formula; symmetry; system; functional; remark; result
amorphous tantalum scandium oxide (Sc/(Ta+Sc) = 0.32); -; -; ML-r2SCAN with HSE06's shift; "a learned potential made the glass; this method failed a lab check"; predicted Tauc band gap 4.79 eV
Na2Al12Cu3Te6As11; P212121; -; ML-r²SCAN; -; average linear thermal expansivity at T = 300 K 8.2 ×10⁻⁶ K⁻¹
BiOF(001) deposited on monoclinic Ga2O3(100); -; -; ML-r2SCAN+rVV10; this method failed a lab check; work per unit area to separate the interface into two free surfaces 0.71 J m-2
β-Al0.5Ga1.5O3/β-Al0.75In0.25GaO3 heterojunction on a (−201) β-Al0.75In0.25GaO3 substrate; -; -; an ML model of a dielectric-dependent hybrid + SOC; this method failed a lab check; conduction band step from β-Al0.5Ga1.5O3 to β-Al0.75In0.25GaO3 0.21 eV
orthorhombic NiTe2O5(110) slab; Pbcn; from the bulk band edges; ML-HSE06; -; IP 6.61 eV
1L-antimonene/Zr(0001); -; -; ML-r2SCAN+rVV10; -; work per unit area to rigidly separate the interface 2.39 J m-2
hexagonal Nb3ScPo6; P6322; -; ML-r²SCAN; without LO-TO splitting; maximum zone-center phonon frequency (no LO-TO splitting) 239 cm⁻¹
orthorhombic In3Al4CaO11; Pna21; -; ML-r²SCAN; -; high-frequency dielectric constant 4.02
trigonal Ca2Sr4Ba9; P-3m1; -; ML-r²SCAN; -; incompressibility 10.0 GPa
hexagonal Nb2SrBa3O9; P63/m; -; ML-HSE06; -; high-frequency dielectric constant 3.63
hexagonal ZnSrOTe; P63mc; -; ML-HSE06; -; high-frequency dielectric constant 5.28
monoclinic NbCoO4; C2/m; manganese-for-niobium substitution; ML-HSE06; further charges may be stable; (0/-1) thermodynamic transition level above the valence band edge 1.33 eV
crystalline VAlC2 gate on amorphous Al2O3, with 7 O/nm² at the interface; -; -; ML-r²SCAN; "a learned potential made the glass; this method failed a lab check"; effective work function 4.55 eV
tetragonal Ni4BaSe5; I4/mmm; -; ML-r2SCAN+rVV10; -; predicted bandgap 0.00 eV
amorphous niobium lead oxide (Nb0.9Pb0.1O2.35); -; -; ML-r2SCAN with HSE06's shift; "a learned potential made the glass; this method failed a lab check"; predicted Tauc band gap 4.06 eV
amorphous Hf0.7Eu0.3O1.7 on monolayer WSe2; -; -; ML-r2SCAN with hybrid band edges; "a learned potential made the glass; this method failed a lab check"; ΔE_c (Hf0.7Eu0.3O1.7 relative to WSe2) 1.92 eV
tetragonal LaVO4 (lanthanum vanadate); I41/amd; -; ML-r²SCAN; -; high-frequency dielectric constant 3.86
monoclinic Cr6Ti4Np5Li15S30; C2/c; sulfur-on-lithium antisite; ML-HSE06; further charges may be stable; (+1/0) thermodynamic transition level above the valence band edge 0.58 eV
tetragonal Pd6ZrSr; P4/mmm; -; ML-r²SCAN; -; predicted bandgap 0.00 eV
tetragonal CdLiFrTe2; I-4m2; -; ML-HSE06; -; predicted bandgap 2.28 eV
Li4MgP2; I212121; -; ML-r2SCAN+rVV10, quasi-harmonic to first order; -; mean linear thermal expansion coefficient at 300 K from r2SCAN 23.2 ×10⁻⁶ K⁻¹
amorphous Zn79Hf21 oxide; -; -; ML-r²SCAN; a learned potential made the glass; low-frequency dielectric constant 14.7
triclinic FrLaC2S6; P-1; -; ML-r²SCAN; -; predicted bandgap 2.45 eV
triclinic Sn12Li2O25; P1; -; ML-HSE06; -; static dielectric constant 12.0
tetragonal Y10BaSe16(110) slab; P-4; -; ML-r²SCAN; -; IP 5.19 eV
cubic SrSe (strontium selenide); Fm-3m; -; ML-r2SCAN and r2SCAN+rVV10; -; static dielectric constant 10.0
W5Si3(101) (W5Si3 structure) with an Y(0001) overlayer; -; -; ML-r2SCAN+rVV10; this method failed a lab check; reversible work per unit area to separate the interface into two free surfaces 3.57 J m-2
CaAgCuCl4; Pm; -; ML-r²SCAN; -; ΔH_f -1.50 eV/atom
monoclinic CuFe3Mn4Y4Te12; P21; at T = 300 K; ML-r2SCAN+rVV10; -; κ_lat without phonon-isotope scattering 0.76 W/(m·K)
Ca4P6O19; P-1; N on O's site, in the growth that favours it most; ML-r2SCAN with HSE06 band edges; further charges may be stable; defect formation enthalpy with the Fermi energy at midgap 0.35 eV
monoclinic Zn3SeS2; Cc; nitrogen-for-sulfur substitution; ML-r2SCAN with HSE06 band edges; further charges may be stable; (0/-1) thermodynamic transition level above the valence band edge 0.17 eV
amorphous zinc tin zirconium gallium oxide (Sn/(Zn+Sn+Zr+Ga) = 0.22, Zr/(Zn+Sn+Zr+Ga) = 0.18, Ga/(Zn+Sn+Zr+Ga) = 0.06); -; -; ML-r2SCAN+rVV10; a learned potential made the glass; E-modulus 113 GPa